Learned estimates of DFT results for materials that may not exist:

ML-HSE06 run on SrCa2Sb2 [P-3m1, No. 164] finished: optical permittivity ε_opt = 7.0
ML-r²SCAN+rVV10 run on RbMgAs [P4/nmm, No. 129], (001) slab finished: ionisation energy = 1.7 eV
ML-PBEsol run on HfAl4C4 [P-3m1, No. 164] finished: predicted Eg = 0.0 eV
ML-HSE06 run on LaPaS4 [I4_1/amd, No. 141] finished: predicted Eg = 1.9 eV
an ML model of a dielectric-dependent hybrid + spin-orbit coupling run on lead metastannate/lanthanum scandate heterostructure, coherently strained to (001)-oriented NdScO3 (remark: this method failed a lab check) finished: conduction band step from PbSnO3 to LaScO3 = 2.6 eV
ML-r2SCAN run on BaSrAl4O8 [P2_1, No. 4] finished: electron band mass = 0.4 m_e
ML-r²SCAN with HSE06 band edges run on TaSi2 on diamond(110) (remark: this method failed a lab check) finished: n-type Schottky barrier height = 4.3 eV
ML-r2SCAN run on Ti4SnSiC2 [P-6m2, No. 187] finished: plasma frequency = 4.2 eV
ML-HSE06 run on In2TiO5 [Pnma], Sn on In's site (remark: further charges may be stable) finished: E(+1/0) - E_VBM = 3.7 eV
ML-r2SCAN run on Cs3NbSe4 [P-43m, No. 215], Cs–Nb exchange defect, charge: 0 finished: formation energy of a close antisite pair = 3.9 eV
ML-r2SCAN run on GaSN3 [C2/c, No. 15], (110) slab, from the bulk band edges finished: ionisation energy = 6.8 eV
ML-r²SCAN+rVV10 run on Rb2SiTe3 [C2/m], (211) surface, from the bulk band edges finished: ionisation energy = 4.4 eV
ML-r2SCAN run on W alloyed with I (T = 600 K) finished: grain boundary segregation free energy = -2.4 eV
ML-r²SCAN+rVV10 with HSE06 band edges run on C4H3Cl2NS [P2_1/c, No. 14], chlorine monovacancy (remark: further charges may be stable) finished: E(+1/0) - E_VBM = 1.0 eV
ML-r²SCAN+rVV10 run on amorphous N25Y60H15 at 2.802 g/cm³ (remark: a learned potential made the glass) finished: E-modulus = 101 GPa
ML-r2SCAN run on RaLaGaTiO6 [R3, No. 146], (11-20) slab finished: ionisation energy = 6.1 eV
ML-r2SCAN run on amorphous Ag16Sb62S22 (at.%) (remark: a learned potential made the glass) finished: zero-frequency dielectric constant = 35
an ML model of the study of adsorption in HSE06 (starting from r²SCAN+U's structures) run on MgO [P6_3mc, No. 186], (11-20) slab finished: CO adsorption energy (HSE06) = -0.6 eV
ML-r2SCAN run on Cs2RbMoO4 [I-4m2] finished: valence-band hole effective mass = 9 m_e
ML-r²SCAN, quasi-harmonic to first order run on MnAg4Sn3Hg4Rh4 [P3m1, No. 156] finished: direction-averaged linear expansion coefficient αL(300 K) computed with the r2SCAN functional = 18 ×10⁻⁶ K⁻¹
ML-r2SCAN run on Ca2MgO3 [R-3m, No. 166] finished: compression modulus = 129 GPa
ML-r2SCAN run on CaPoO3 [Cmcm, No. 63] finished: electron band mass = 0.6 m_e
ML-r²SCAN+rVV10 run on amorphous Si60Ca24B16 oxynitride with 41% N (remark: a learned potential made the glass) finished: E-modulus = 101 GPa
ML-r2SCAN run on Rb4CaNi15GeP12 [C2/m], (40-3) surface finished: vacuum work function = 3.6 eV
ML-r2SCAN run on Suzuki phase Li6MgF8 finished: valence-band hole effective mass = 6 m_e
ML-r²SCAN0 run on Lu2Hf2O7 [I4_1/a, No. 88] finished: static dielectric constant ε0 = 30
ML-r2SCAN run on Mg2NiSn6 [Amm2, No. 38] finished: plasma frequency = 5.4 eV
ML-r2SCAN run on RbTi2N3 [Cmc21], at 300 K finished: lattice contribution to thermal conductivity in the isotopically pure limit = 9 W/(m·K)
ML-r²SCAN with hybrid band edges run on silicon channel with an a-Al0.9Si0.1O1.55 dielectric (remark: a learned potential made the glass; this method failed a lab check) finished: CBO (Al0.9Si0.1O1.55 minus Si) = 1.6 eV
ML-r²SCAN+rVV10 run on Cd6InSb4At3 [I-4m2], (001) surface finished: ionisation energy = 5.0 eV
ML-r²SCAN+rVV10 run on Li3Ag4Ca6In7S20 [I-4], neutral Ag vacancy, Ag-rich finished: formation energy = 1.2 eV
ML-r²SCAN+rVV10 run on Ag2Sb2S5 [P-1, No. 2], (101) slab finished: surface energy σ = 0.3 J/m²